Surrogate-model predictions for possibly hypothetical materials (not first-principles results).

Task: estimate the ML-r²SCAN+rVV10 result for C12H14SbI5N2 [P21, No. 4].
Answer: effective hole mass 2.13 m_0

Q: What does ML-r²SCAN+U give for NbV4InO12 [P-1, No. 2]?
A: The effective hole mass is 5.8 m_0.

Task: estimate the ML-r²SCAN+rVV10 result for C18H22N2O6 [C2, No. 5].
Answer: effective hole mass 7.7 m_0

Q: What does ML-r²SCAN+rVV10 give for Cs4Ca3Cl10 [I4/mmm]?
A: The effective hole mass is 6.0 m_0.

Task: estimate the ML-r²SCAN+rVV10, without spin-orbit coupling, averaged at 300 K, over all directions result for Cs3Bi2Cu3S6 [P2/c, No. 13].
Answer: avg. mh* 2.21 m_0

Q: What does ML-r2SCAN meta-GGA give for K2MnLaO4 [P2/m]?
A: The effective hole mass is 3.08 m_0.

Q: What does ML-r²SCAN+rVV10 give for Li3AsO4·8H2O [P1, No. 1]?
A: The effective hole mass is 27.6 m_0.

Task: estimate the ML-r²SCAN+rVV10 result for Pb4H7AsO2S2 [Fdd2, No. 43].
Answer: effective hole mass 0.79 m_0

Task: estimate the ML-r2SCAN meta-GGA result for SrAg(SeO3)2 [C2/c, No. 15].
Answer: effective hole mass 10.7 m_0

Task: estimate the ML-r²SCAN+U+rVV10 result for BaMnSnF6 [P3].
Answer: effective hole mass 11.8 m_0

Q: What does ML-r²SCAN+U give for MgMnIn2F6 [Fm-3m]?
A: The effective hole mass is 3.10 m_0.

Q: What does ML-r2SCAN meta-GGA give for NaAg3Ge2O6 [C2/m, No. 12]?
A: The effective hole mass is 1.46 m_0.

Q: What does ML-r²SCAN+U give for Ca7MgMn8Cl8O16 [C2/m, No. 12]?
A: The effective hole mass is 9.0 m_0.

Task: estimate the ML-r²SCAN+rVV10 result for Nd7Se6Cl9 [I212121].
Answer: effective hole mass 1.33 m_0

Task: estimate the ML-r²SCAN+rVV10 result for NaTl2InI4 [P2/m, No. 10].
Answer: effective hole mass 0.36 m_0

Task: estimate the ML-r²SCAN+rVV10 result for Bi2TeS2 [P-3m1].
Answer: effective hole mass 0.73 m_0

Task: estimate the ML-r²SCAN+U result for ZnNiPt2O6 [Cmmm, No. 65].
Answer: effective hole mass 1.59 m_0

Q: What does ML-r²SCAN+rVV10 give for C10H12N6S2 [P21/c, No. 14]?
A: The effective hole mass is 5.7 m_0.

Q: What does ML-r²SCAN+U give for Tl4Ni3PdO14 [R-3m]?
A: The effective hole mass is 2.64 m_0.

Task: estimate the ML-r²SCAN+rVV10 result for NaTl2HCl6 [Fm-3m, No. 225].
Answer: effective hole mass 1.69 m_0

Task: estimate the ML-r2SCAN meta-GGA result for CaAl2SiO6 [Cc, No. 9].
Answer: effective hole mass 5.5 m_0

Task: estimate the ML-r²SCAN+rVV10 result for BeAl2SiAs4 [Pc].
Answer: effective hole mass 0.46 m_0

Q: What does ML-r2SCAN meta-GGA give for Sr2GaTaO6 [I4/m, No. 87]?
A: The effective hole mass is 1.86 m_0.

Task: estimate the ML-r²SCAN+rVV10 result for RbNa2OBr [P4/mmm, No. 123].
Answer: effective hole mass 1.84 m_0

Task: estimate the ML-r²SCAN+rVV10 result for N8H18O12Np [P-1, No. 2].
Answer: effective hole mass 26.3 m_0

Task: estimate the ML-r2SCAN meta-GGA result for Zn3(BO3)2 [P-1, No. 2].
Answer: effective hole mass 3.6 m_0

Q: What does ML-HSE06 with spin–orbit coupling give for AgGa3Sb2Te2 [P-4m2, No. 115]?
A: The effective hole mass is 0.319 m_0.

Task: estimate the ML-r²SCAN+rVV10 result for Ba11Cd6Sb12 [C2/m, No. 12].
Answer: effective hole mass 0.48 m_0

Q: What does ML-r2SCAN meta-GGA give for KNa2BN2 [I4/mmm, No. 139]?
A: The effective hole mass is 2.63 m_0.

Task: estimate the ML-r²SCAN+rVV10 result for Ca2EuPuMgCl13 [P42/n, No. 86].
Answer: effective hole mass 7.8 m_0

Task: estimate the ML-r²SCAN+rVV10 result for K6H4S [Cmcm].
Answer: effective hole mass 6.4 m_0

Task: estimate the ML-r2SCAN meta-GGA result for AcZr2SiN5 [I4/mcm].
Answer: effective hole mass 0.84 m_0